Machine-learning estimates, not calculations

1. P21/m HfTe3(001) on I4/m CsAgO(110): ML-predicted r2SCAN+rVV10 (remark: this method failed a lab check: work of separation) interface separation energy 0.4 J m-2
2. cubic HoTe (100)/tetragonal Sn (100): ML-predicted r2SCAN+rVV10 interface separation energy 1.4 J m-2
3. tetragonal FePd (001)/cubic Cu₃NbSe₄ (100): ML-predicted r2SCAN+rVV10 (remark: this method failed a lab check: work of separation) interface separation energy 2.1 J m-2
4. orthorhombic Ag₃Sn (001)/rhombohedral BaGeF₆ (112̄0): ML-predicted r2SCAN+rVV10 (remark: this method failed a lab check: work of separation) interface separation energy 0.3 J m-2
5. Sc (0001)/V₂C (111) stack: ML-predicted r2SCAN+rVV10 (remark: this method has passed no lab check, and failed one on pairs that react) work of interfacial separation per unit area 3.6 J m-2
6. tetragonal Ta₃B₂ (100)/orthorhombic Ca₂Ge (001): ML-predicted r2SCAN+rVV10 (remark: this method failed a lab check: work of separation) interface separation energy 2.1 J m-2
7. L21 Co₂FeAl (111)/orthorhombic Ba₂ZnSb₂ (110): ML-predicted r2SCAN+rVV10 (remark: this method failed a lab check: work of separation) interface separation energy 1.8 J m-2
8. tetragonal Ca₃BN₃ (110)/α-BiTaO₄ (010): ML-predicted r2SCAN+rVV10 interface separation energy 0.8 J m-2
9. P63/mmc WB2(0001) on Pbam Ru5Si3(010): ML-predicted r2SCAN+rVV10 interface separation energy 5.4 J m-2
10. Fm-3m NbN(100) on Pmmn Ag3Sn(100): ML-predicted r2SCAN+rVV10 interface separation energy 1.4 J m-2
11. P-62m Pd2Ge(11-21) on Pm-3m CuAu3(111): ML-predicted r2SCAN+rVV10 interface separation energy 2.4 J m-2
12. cubic ScB₁₂ (111)/fcc Rh (111): ML-predicted r2SCAN+rVV10 interface separation energy 5.9 J m-2
13. F-43m GaAs(110) on Amm2 KNbO3(010): ML-predicted r2SCAN+rVV10 interface separation energy 1 J m-2
14. orthorhombic SrSn (010)/cubic ZnSe (110): ML-predicted r2SCAN+rVV10 (remark: this method failed a lab check: work of separation) interface separation energy 0.6 J m-2
15. Fm-3m Rh(100) on I4/mmm Pt2Si(100): ML-predicted r2SCAN+rVV10 interface separation energy 4 J m-2
16. cubic GaN (110)/tetragonal SnF₄ (001): ML-predicted r2SCAN+rVV10 interface separation energy 0.4 J m-2